Approximate values: calculated results with some random noise added.

Our approximate DFT (r2SCAN) estimate of the ΔE relative to the closest pair (lowest found, q = 0, d = 4.51 Å) for a Na atom occupying a Ca lattice site paired with a missing F atom in calcium difluoride (CaF2) (Fm-3m) is 0.4 eV.
Approximate DFT (r2SCAN) puts the ΔE relative to the closest pair (lowest found, q = 0, d = 3.63 Å) for a N atom occupying an O lattice site paired with a P atom occupying a Ge lattice site in α-quartz germanium oxide at 0.8 eV.
Entry for a Ge atom occupying an Y lattice site paired with a Hf atom occupying an Y lattice site in C-type yttrium(III) oxide: approximate DFT (r2SCAN) ΔE relative to the closest pair (lowest found, q = +2, d = 5.31 Å) = about -0.2 eV.
According to approximate DFT (r2SCAN), the ΔE relative to the closest pair (lowest found, q = +1, d = 2.52 Å) for a substitutional Al impurity paired with a substitutional O impurity in cubic diamond (carbon) equals 3.28 eV.
The table lists the approximate DFT (r2SCAN) ΔE relative to the closest pair (lowest found, q = +2, d = 3.73 Å) for F on O's site next to F on O's site in anatase TiO2 (I41/amd) as 0.0 eV.
System: a substitutional Se impurity paired with a substitutional Sn impurity in diamond cubic elemental silicon (Fd-3m); functional: approximate DFT (r2SCAN); ΔE relative to the closest pair (lowest found, q = +2, d = 4.52 Å): 0.4 eV.
Approximate DFT (r2SCAN) | a N atom occupying an O lattice site paired with a Nb atom occupying a Zr lattice site in monoclinic zirconium oxide | ΔE relative to the closest pair (lowest found, q = 0, d = 4.94 Å) | about 0.61 eV
The approximate DFT (r2SCAN) ΔE relative to the closest pair (lowest found, q = +2, d = 3.23 Å) for Cd on Ga's site next to a vacancy of N in wurtzite GaN (P63mc) is about 0.85 eV.
Using approximate DFT (r2SCAN), we find that the ΔE relative to the closest pair (lowest found, q = +1, d = 4.94 Å) for a F atom occupying an O lattice site paired with a Zr atom occupying a Hf lattice site in polar orthorhombic hafnium dioxide (Pca2_1) is 0.00 eV.
Estimated ΔE relative to the closest pair (lowest found, q = 0, d = 3.89 Å) for a C atom occupying a Si lattice site paired with a Hf atom occupying a Si lattice site in β-trisilicon tetranitride (approximate DFT (r2SCAN)): about 1.0 eV.
Checked the approximate DFT (r2SCAN) ΔE relative to the closest pair (lowest found, q = -2, d = 3.98 Å) for Nb on Mo's site next to P on S's site in 2H-MoS2 (P63/mmc) and got -0.1 eV.
The ΔE relative to the closest pair (lowest found, q = +1, d = 4.35 Å) obtained with approximate DFT (r2SCAN) for a F atom occupying an O lattice site paired with a Ti atom occupying a Hf lattice site in hafnon (hafnium(IV) silicate) is 0.21 eV.
What does approximate DFT (r2SCAN) give for the ΔE relative to the closest pair (lowest found, q = +1, d = 4.77 Å) of a F atom occupying an O lattice site paired with a Ti atom occupying a Hf lattice site in monoclinic hafnium dioxide? 0.1 eV.
The approximate DFT (r2SCAN) number for the ΔE relative to the closest pair (lowest found, q = +1, d = 3.79 Å) of Ag on Zn's site next to a vacancy of O in wurtzite ZnO (P63mc) is about 0.99 eV.
For the ΔE relative to the closest pair (lowest found, q = +1, d = 3.45 Å) of an Al atom occupying a Ge lattice site paired with a missing O atom in rutile germanium oxide, approximate DFT (r2SCAN) yields 0.14 eV.
In approximate DFT (r2SCAN), the ΔE relative to the closest pair (lowest found, q = +2, d = 4.52 Å) associated with a Sn atom occupying a Hf lattice site paired with a missing O atom in baddeleyite-type hafnium dioxide is about 0.74 eV.
